Surrogate-model predictions

[ML-predicted r2SCAN+rVV10] I-42d CuGaTe₂(110) grown on P-43m Cu₃TaTe₄(110): ideal work of separation = 0.57 J m-2
[ML-predicted r2SCAN+rVV10] I4/mmm TiAl3(001) on Pnma GdScO3(100) (remark: this method failed a lab check: work of separation): ideal work of separation = 1.84 J m-2
[ML-predicted r2SCAN+rVV10] Re(0001) coating on MoN(0001) (remark: this method has passed no lab check, and failed one on pairs that react): ideal work of separation = 4.11 J m-2
[ML-predicted r2SCAN+rVV10] Cd(0001) coating on NbSi₂(11−21) (remark: this method has passed no lab check, and failed one on pairs that react): ideal work of separation = 1.77 J m-2
[ML-predicted r2SCAN+rVV10] R-3m CuRhO2(01-12) on Pnma TlF3(010): ideal work of separation = 1.5 J m-2
[ML-predicted r2SCAN+rVV10] P6₃/mmc BN(0001) grown on F-43m AlP(110): ideal work of separation = 0.26 J m-2
[ML-predicted r2SCAN+rVV10] R-3c LaCuO₃(01-12) grown on P2₁/c Sr₂B₂O₅(001) (remark: this method failed a lab check: work of separation): ideal work of separation = 0.85 J m-2
[ML-predicted r2SCAN+rVV10] C2/m TaSb₂(20-1) grown on I-42d CaGeN₂(110) (remark: this method failed a lab check: work of separation): ideal work of separation = 1.08 J m-2
[ML-predicted r2SCAN+rVV10] Cu₃Au(111) coating on LaGaO₃(100) (remark: this method failed a lab check: a work of adhesion's change between two substrates): ideal work of separation = 1.13 J m-2
[ML-predicted r2SCAN+rVV10] Fm-3m NdSe(100) grown on Fm-3m Au(100): ideal work of separation = 2.05 J m-2
[ML-predicted r2SCAN+rVV10] P6₃/mmc NbSe₂(0001) grown on Fm-3m KH(100) (remark: this method failed a lab check: work of separation): ideal work of separation = 0.44 J m-2
[ML-predicted r2SCAN+rVV10] Zr(0001) on Sn-ended SrSnO3(010) (orthorhombic perovskite structure) (remark: this method failed a lab check: a work of adhesion's change between two substrates): ideal work of separation = 5.32 J m-2